Estimated by a model fitted to DFT

{"compound": "zinc-blende ZnS", "system": "Al substituting for Zn next to Ni in place of one Zn atom", "method": "estimated HSE06", "fixed-charge binding energy for Al_Zn(+1) + Ni_Zn(-1) → Al_Zn–Ni_Zn(0) [eV]": 0.44}
{"compound": "Si2N2O", "space_group": "Cmc21", "system": "interstitial C diffusion, orthorhombic, charge -2", "method": "ML-r2SCAN", "hopping barrier for long-range diffusion [eV]": 1.9}
{"compound": "h-BN", "space_group": "P63/mmc", "system": "Ga substituting for B beside As substituting for B", "method": "estimated HSE06", "binding energy (positive if they attract) (Fermi level at mid-gap) [eV]": 0.34}
{"compound": "ceria (CeO2)", "space_group": "Fm-3m", "system": "As_Ce-Cd_Ce pair", "method": "ML-predicted HSE06", "binding energy of the complex formed via As_Ce(-1) + Cd_Ce(-2) → As_Ce–Cd_Ce(-3) [eV]": 0.19}
{"compound": "wurtzite GaN", "system": "hafnium replacing a gallium atom next to a Be_i interstitial", "method": "ML-predicted HSE06", "binding energy (positive if they attract) (between neutral defects) [eV]": -0.18}
{"compound": "monoclinic ZrO2", "system": "La-on-Zr substitution immediately neighbouring W substituting for Zr", "method": "surrogate HSE06", "complex binding energy with E_F at the host's own trapped hole's level [eV]": 0.08}
{"compound": "cuprite Cu2O", "system": "Cl_O-Sn_Cu pair", "method": "ML-HSE06", "binding energy of the 0 complex [eV]": 0.89}
{"compound": "monoclinic HfO2", "space_group": "P21/c", "system": "K on Hf's site next to W on Hf's site", "method": "surrogate HSE06", "Fermi-level-dependent binding energy at mid-gap [eV]": 1.85}
{"compound": "α-Al2O3", "system": "Bi interstitial, q = +5", "method": "surrogate r2SCAN", "migration barrier [eV]": 4.63}
{"compound": "GaSb", "space_group": "F-43m", "system": "Mo_i with charge +1, zinc-blende", "method": "ML-HSE06", "migration barrier [eV]": 0.95}
{"compound": "beta-Ga2O3", "space_group": "C2/m", "system": "Ca_Ga-Se_O pair", "method": "ML-estimated HSE06", "binding energy for Ca_Ga(-1) + Se_O(+2) → Ca_Ga–Se_O(+1) [eV]": 1.02}
{"compound": "hafnon, HfSiO4", "system": "interstitial Be next to interstitial Na", "method": "surrogate HSE06", "binding energy (Fermi level at the conduction band's bottom) [eV]": 0.45}